Estimated by a model fitted to DFT

Q: What does estimated r2SCAN+rVV10 give for RuO2 (110) on CuPN2 (110) (remark: this method failed a lab check: work of separation)?
A: The separation work is 1.65 J/m2.

Q: What does estimated r2SCAN+rVV10 give for Im-3m W(110) on P-3m1 SnS2(0001) (remark: this method failed a lab check: work of separation)?
A: The separation work is 3 J/m2.

Task: estimate the estimated r2SCAN+rVV10 result for SnF3 (110) on InN (11-20).
Answer: separation work 0.87 J/m2

Q: What does estimated r2SCAN+rVV10 give for NiB (110) on RbLuSe2 (0001) (remark: this method failed a lab check: work of separation)?
A: The separation work is 0.52 J/m2.